Surrogate-model predictions:

ML-DFT-r2SCAN predicts that crystalline HfTi on amorphous SiO2 (remark: a learned potential made the glass; this method failed a lab check) has an effective work function of 3.63 eV. ML-DFT-r2SCAN predicts that Ca3Pd2Rh in C2 has an estimated electronic band gap of 0.00 eV. ML-r²SCAN+U gives Sr2Ti3O8 (strontium titanium oxide) in C2/m an estimated electronic band gap of 3.32 eV. ML-r²SCAN+U gives Ca2SmGaO5 (calcium samarium gallium oxide) in Pnma (calculated at 300 K) a κL (isotopically pure) of 2.68 W/(m K).